These notes report only estimates from a machine-learned model of what the named methods would give, not calculations or measurements. Some random noise has been added.

This section concerns Sr-ended orthorhombic perovskite-type SrHfO3(010) covered first with Si at a coverage of 0.40 ML and then with Ir(111) (remark: not checked against measurements), whose relaxed film-substrate work of separation in surrogate r2SCAN is about 2.1 J/m2.
When Pd(111) on PtCoO2(11-20) (delafossite structure) with 13.9 atoms/nm² of F where the two meet (remark: not checked against measurements) is treated with surrogate r2SCAN, the work of separation (relaxed, with the impurity staying on whichever surface gives the lower energy) is 2.2 J/m².
The surrogate r2SCAN result for the solute segregation energy (energy with the dopant at its preferred interface site less that with it in the semiconductor) of the amorphous La2O3/Si(001) heterointerface hosting one O atom in an interstitial position (remark: an idealized interface; a learned potential made the glass) is about -1.1 eV.
Property: binding energy (energy released when two neutral defects form a neutral pair); system: the Ta_Si substitutional defect and Ag on the Si sublattice side by side in SiGe, ordered as zinc blende (the real alloy is random); surrogate HSE06 value: about 0.94 eV.
The predicted interface segregation energy for substitutional Ge at an interface site in the amorphous Tb2O3/Si(001) stack (remark: an idealized interface; a learned potential made the glass), using surrogate r2SCAN, is -0.2 eV.
For Mg substituting for B next to a vacant N site in BN (F-43m), the defect binding energy (pair and separate parts all uncharged, positive means bound) at the surrogate HSE06 level of theory is 5.4 eV.
Within surrogate r2SCAN, the relaxed work of separation for the La(111)/TaB(111) (CrB structure) interface with 8.8e14 H atoms per square centimetre (remark: not checked against measurements) comes to about 2.7 J/m2.
System: Pd(001) in contact with baddeleyite-type HfO2(-111) across an interface containing 11.5 atoms/nm² of C (remark: not checked against measurements); functional: surrogate r2SCAN; work of separation (relaxed, with the impurity staying on whichever surface gives the lower energy): about 0.3 J/m².
Result for a pair of adjacent defects in Si comprising Be substituting for Si and the Ge-on-Si substitution, surrogate HSE06 level, neutral complex binding energy: 0.1 eV.
Using surrogate HSE06, we find that the pair binding energy (energy of the isolated neutral defects minus that of the neutral pair) for a pair of adjacent defects in cubic BN comprising Br on the N sublattice and the Fe_i defect is about -0.6 eV.
We report the surrogate r2SCAN dopant segregation energy (best interface site relative to the semiconductor interior, negative if the interface is preferred) for the Pt interstitial at the junction of Rh2Ge and Si(001) (remark: an idealized interface) as about -1.7 eV.
Method: surrogate r2SCAN+rVV10; property: interfacial work of separation; structure: Pd(001) on wolframite-type InTaO4(-111) with B at 1/3 monolayer coverage where the two meet (remark: this method failed a lab check: a work of adhesion's change between two substrates); value: about 1.4 J/m2.
The surrogate r2SCAN value of the best-site segregation energy (interface minus semiconductor interior) for an extra Cl atom between lattice sites at the plane of contact between PtGe and Si(111) (remark: an idealized interface) is -2.3 eV.
When In at a site normally held by Ge at the interface between Zr5Si3 and Ge(110) (remark: an idealized interface) is treated with surrogate r2SCAN, the dopant segregation energy (positive if the dopant prefers the semiconductor interior to every interface site) is -0.8 eV.
The bulk-to-interface transfer energy (dopant energy at the best interface site minus that in the semiconductor) that surrogate r2SCAN assigns to Sb occupying one Ge site in the interfacial region of ZrSi2/Ge(110) (remark: an idealized interface) is -1.25 eV.
Density functional theory with surrogate r2SCAN puts the interfacial work of separation (both surfaces relaxed, impurity retained by the one that binds it more strongly) for rock salt-type ZrC(001) covered first with 10.5 atoms of B per square nanometre and then with Al3Sc(111) (remark: not checked against measurements) at about 2.6 J/m².
